Estimates for ideal, clean interfaces

Compound; Functional; Remark; Work of separation [J/m^2]
BeO(10-10) [P6₃mc]/SrMoO₄(101) [I4₁/a] stack; ML-predicted r2SCAN+rVV10; -; 0.7
TaC(100) [Fm-3m]/NbRuSb(110) [F-43m] stack; ML-predicted r2SCAN+rVV10; this method failed a lab check: work of separation; 2.2
Ni₃Se₂(01-12) [R32]/CaSnO₃(010) [Pnma] stack; ML-predicted r2SCAN+rVV10; this method failed a lab check: work of separation; 0.4
HoTl(111) [Pm-3m]/BaMg₂P₂(0001) [P-3m1] stack; ML-predicted r2SCAN+rVV10; this method failed a lab check: work of separation; 1.4
Zr₃GeO₈(101) [I-42m]/Bi₂Al₄O₉(010) [Pbam] stack; ML-predicted r2SCAN+rVV10; -; 1.1
AcOCl(001) [P4/nmm]/BaF₂(110) [Fm-3m] stack; ML-predicted r2SCAN+rVV10; -; 0.6
Mo₂C(010) [Pbcn]/Ti₆O(10-10) [P-31c] stack; ML-predicted r2SCAN+rVV10; -; 6.3
Cu₃VSe₄(110) [P-43m]/CuGaSe₂(110) [I-42d] stack; ML-predicted r2SCAN+rVV10; -; 0.7
TbMg(100) [Pm-3m]/Ti(10-11) [P6₃/mmc] stack; ML-predicted r2SCAN+rVV10; -; 2.9
TaO₂(110) [P4₂/mnm]/ZnAs(001) [Pbca] stack; ML-predicted r2SCAN+rVV10; this method failed a lab check: work of separation; 0.8
Pmmn RuB2(110) on P4/nmm NdSF(001); ML-predicted r2SCAN+rVV10; this method failed a lab check: work of separation; 1.3
Nb₄O₅(100) [P4₂/nmc]/Hf₅Ge₃(10-10) [P6₃/mcm] stack; ML-predicted r2SCAN+rVV10; -; 3.6